Ce₃Hf₃In₂N₂ (R3, no. 146) was studied in ML-hybrid DFT (HSE06), where its predicted bandgap energy equals 0.00 eV.
N on Se's site in MgSe2 (Pa-3) was studied in ML-DD-RSH-CAM (remark: further charges may be stable), where its ε(-/0) − Ev equals 0.89 eV.
Within ML-DFT (r2SCAN), ScMgPd₁₁ (C2/m, no. 12) is found to have a bare plasma frequency ωpl of 3.80 eV.
non-crystalline Hf₀.₈₇Lu₀.₁₃O₀.₇₃₇N₀.₇₉₉ was studied in ML-r2SCAN with HSE06's shift (remark: a learned potential made the glass; this method failed a lab check), where its predicted Tauc bandgap Eg equals 3.18 eV.